Estimates, from a fitted model

Table. ML-estimated band gap [eV].
La3TaO7: 4.3
Pb2Ti4O9Cl2: 2.9
Bi1.9Ga0.1CuO3.5: 2.0
monoclinic Fe(NCO)2 (space group C2/m): 3.4
Ca0.75Pb0.25F2: 7.2
Y9NbPd6O28: 1.7
BaS0.92Se0.08: 3.6
Na2KN: 1.1
Hg3Ru2I3Br6: 2.1
K2Na0.8Rb0.2MoF6 (space group Fm-3m): 4.5
Cr0.6B0.4FeO3: 1.9
Na2Ti6O12.22S0.78: 2.6
K0.2Li0.8YF4: 10.8
Cl2H10O11P2SiSr2: 7.0
TaKS2O7: 4.4
KTaSe2O7: 4.5
Li0.49Zn0.5Ge1.5Ga0.51N3: 3.4
BiOsS: 0.59
Hg3B2Se0.5O5.5: 2.9
In2Pb3S6: 1.4
Rb2NaVI6: 1.7
rhombohedral ZnGaSbTe (space group R3m): 1.3
Lu0.94Er0.06Ga3S6: 2.9
Ba0.75Sr0.25F2: 10.3
Li2Al2S5: 3.7
LiAl2CuSe4 (space group I-42d): 3.1
Ta3VS5.98Se0.02: 0.18
NaRh0.92Ga0.08O2: 1.8
LiGa0.8Al0.2Te2: 2.1
VMoS5: 1.0
Gd4Ti3O12: 4.0
AuBrCdO2: 2.1